Properties predicted by machine learning for possibly hypothetical materials (not calculations).

CsYP3Ru2SnSe [P4/nmm]
functional: ML-r2SCAN meta-GGA
estimated band-gap energy: 0.00 eV

Re(0001) on YOF(0001) (rhombohedral oxyfluoride structure)
functional: ML-r2SCAN+rVV10
remark: this method failed a lab check
interface separation energy: 0.56 J/m2

B16H12Ag2N8 [Cc], interchange of one B atom and one N atom, charge: 0
functional: ML-r2SCAN+rVV10
E_f (close antisite pair): 2.62 eV

K2BiPaO6 [Fm-3m]
functional: ML-DFT (PBEsol)
shear elastic modulus: 72 GPa

Zn2AlO2N [Cmc21], aluminum-site gallium (GaAl)
functional: an ML model of the study of a defect (r2SCAN, against HSE06's band edges)
remark: further charges may be stable
defect formation energy E_f (EF at midgap, most favorable chemical potentials): 0.21 eV

strontium rhodium oxide (SrRh2O4) [Fd-3m], vacancy on the oxygen sublattice (VO)
functional: ML-r2SCAN with HSE06 band edges
remark: further charges may be stable
charge-state transition level (0/-1) referenced to the VBM: 1.87 eV

ordered Hg0.25Zn0.75Te [P-4m2], mercury-site copper (CuHg), in the growth environment that most promotes this defect
functional: ML-r2SCAN+rVV10 with HSE06 band edges
remark: further charges may be stable
defect formation energy with EF halfway between the VBM and CBM: -0.09 eV

LaMg9Ir3 [C2/m], Mg migration by the interstitial mechanism, path: the easiest
functional: ML-r2SCAN on a learned potential's paths
activation barrier for hopping: 0.24 eV

ordered Cs0.5Rb0.5NaCoCl4 [I4/m]
functional: ML-r2SCAN+U+rVV10
average electron effective mass: 33 m0

aluminum carbide (Al3C) [R-3m], (0001) facet
functional: an ML model of the study of adsorption in HSE06 (starting from r2SCAN's structures)
HSE06-calculated fluorine adsorption energy ΔE_F: -1.77 eV

molybdenum ruthenium boride (Mo2RuB2) [P4/mbm]
functional: ML-r2SCAN meta-GGA
formation energy: -0.36 eV atom⁻¹

a-Ge0.4W0.28Zn0.25Ga0.07O2
functional: ML-r2SCAN meta-GGA
remark: a learned potential made the glass
εs: 8.8